Properties predicted by machine learning for real and hypothetical materials (not simulated directly):

Calculations on Pm-3m ScPd3(110) on P4/nmm CaHBr(001) with ML-r²SCAN+rVV10 with HSE06 band edges (remark: this method failed a lab check) yield a Schottky barrier to the conduction band of 1.37 eV.
Calculations on La₂SiO₅(100) covered by Nb₃B₂(100) with ML-r²SCAN+rVV10 with HSE06 band edges (remark: this method failed a lab check) yield a Schottky barrier to the conduction band of 1.80 eV.
With ML-r²SCAN+rVV10 with HSE06 band edges, we obtain for Ca₂V₂O₇(001) covered by TiAlN₂(001) [rock salt (100)] (remark: this method failed a lab check) a Schottky barrier to the conduction band of 0.65 eV.
With ML-r²SCAN+rVV10 with HSE06 band edges, we obtain for P63/mmc V2GaC(0001) on Fddd RuAl2(111) (remark: this method failed a lab check) a Schottky barrier to the conduction band of 0.77 eV.
Calculations on Bi₁₂GeO₂₀(100) covered by Pt(100) with ML-r²SCAN+rVV10 with HSE06 band edges (remark: this method failed a lab check) yield a Schottky barrier to the conduction band of 1.39 eV.
Calculations on polar orthorhombic ZrO₂(100) covered by Mo(110) with ML-r²SCAN+rVV10 with HSE06 band edges (remark: this method failed a lab check) yield a Schottky barrier to the conduction band of 1.34 eV.
With ML-r²SCAN+rVV10 with HSE06 band edges, we obtain for hexagonal MoS₂(0001) covered by YH₂(111) (remark: this method failed a lab check) a Schottky barrier to the conduction band of 0.43 eV.
With ML-r²SCAN+rVV10 with HSE06 band edges, we obtain for PbF₂(111) covered by VN(100) (remark: this method failed a lab check) a Schottky barrier to the conduction band of 1.18 eV.
With ML-r²SCAN+rVV10 with HSE06 band edges, we obtain for MgSiAs₂(110) covered by Cu₃Ge(100) (remark: this method failed a lab check) a Schottky barrier to the conduction band of 0.71 eV.
Calculations on Cu₂MgSiS₄(110) covered by IrO₂(100) with ML-r²SCAN+rVV10 with HSE06 band edges (remark: this method failed a lab check) yield a Schottky barrier to the conduction band of 2.27 eV.
Calculations on Pm-3m SrTl(100) on R-3m BaNiF6(11-20) with ML-r²SCAN+rVV10 with HSE06 band edges (remark: this method failed a lab check) yield a Schottky barrier to the conduction band of 0.40 eV.
With ML-r²SCAN+rVV10 with HSE06 band edges, we obtain for cubic C(111) covered by NbIr(100), coincidence cell 4 (remark: this method failed a lab check) a Schottky barrier to the conduction band of 4.22 eV.